formula; space group; system; theory; remark; result
Ag3HS2; Imm2; at 300 K; ML-r²SCAN; -; isotopically pure lattice thermal conductivity 0.5 W/(m K)
Ti₆Al₈Co₃Pd₈; #21; -; ML-r²SCAN; -; shear modulus 66 GPa
LaFeO₃(100) with a NaCl(110) overlayer; -; -; ML-r2SCAN+rVV10; this method failed a lab check; work of separation 0.9 J/m²
Fm-3m Ag(111) on Pnma Ca2Ge(001); -; -; ML-r2SCAN+rVV10 with HSE06 band edges; this method failed a lab check; electron barrier 0.6 eV
In₄GeO₈; #12; substitutional C impurity at the O site; ML-HSE; further charges may be stable; transition level above valence band (0/-1) 2.5 eV
amorphous SiO2/HfO2 with an oxide layer of 75% Ca and 25% W; -; -; ML-r²SCAN; "a learned potential made the glass; this method failed a lab check; the HfO2 is largely crystalline"; threshold shift -0.67 V
K₀.₅Ag₀.₅Ta₀.₇₅Nb₀.₂₅O₃–LaAl₀.₅Y₀.₅O₃ heterointerface grown on Ba₀.₅Pb₀.₅Hf₀.₂₅Sn₀.₇₅O₃(001); -; -; an ML model of a dielectric-dependent hybrid+SOC; this method failed a lab check; electron barrier from the first layer into the second 3.0 eV
MgCuZrO4; Imma; (110) surface; ML-r²SCAN; -; surface energy 1.1 J/m2
CsAuCl₃(100) with a Cu₁₅Si₄(110) overlayer, coincidence cell 2; -; -; ML-r2SCAN+rVV10; this method failed a lab check; work of separation 1.2 J/m²
La₂PtGa₂; #12; -; ML-r2SCAN+rVV10; -; predicted band gap 0.0 eV
a-SnO₂–Y₂O₃–ZnO (72.1 mol% SnO₂, 9.3 mol% Y₂O₃, 18.6 mol% ZnO); -; -; ML-r²SCAN; a learned potential made the glass; static dielectric constant 15
MgTe; #194; substitutional N impurity at the Te site; ML-HSE; further charges may be stable; transition level above valence band (0/-1) 0.1 eV
Au(111) on a CaO(001) substrate; -; -; ML-r2SCAN+rVV10 with HSE06 band edges; -; electron barrier 3.6 eV
Ba3SrZn8As2O17; R3m; -; ML-r²SCAN; -; formation energy -2.0 eV/atom
RhPb2 on Ge(001); -; -; ML-r2SCAN with HSE06 band edges; this method failed a lab check; electron barrier 0.6 eV
C₆H₁₄O₉; #15; -; ML-r2SCAN+rVV10; -; formation energy -0.8 eV/atom
amorphous Zn0.8Sc0.2O1.1 on monolayer MoSe2; -; -; ML-r2SCAN with hybrid band edges; "a learned potential made the glass; this method failed a lab check"; electron barrier 0.7 eV
β-Al₁.₅Ga₀.₅O₃–β-AlIn₀.₂₅Ga₀.₇₅O₃ heterointerface grown on β-Al₀.₂₅In₀.₂₅Ga₁.₅O₃(010); -; -; an ML model of a dielectric-dependent hybrid+SOC; this method failed a lab check; hole barrier from the first layer into the second 0.0 eV
a-Al₀.₆₄Hf₀.₁₆Si₀.₁₂La₀.₀₈O₁.₀₉N₀.₃₆; -; -; ML-r2SCAN+rVV10; a learned potential made the glass; formation energy -2.8 eV/atom
spinel HgAl₂S₄; -; -; ML-r²SCAN; -; electronic permittivity 6.8
Ca₄Ga₄CoNi₂Pt; #121; -; ML-r²SCAN; -; plasma frequency 2.9 eV
a-SiO₂-WO₃-Al₂O₃ (molar ratio 83.7:14.3:2); -; -; ML-r2SCAN+rVV10; a learned potential made the glass; Young's modulus 57 GPa
K₂Cu₂ThSe₄; #12; -; ML-r2SCAN+rVV10; -; formation energy -1.3 eV/atom
inverse perovskite Er₃InN; -; -; ML-r²SCAN; -; phonon-limited resistivity at 300 K 23 μΩ cm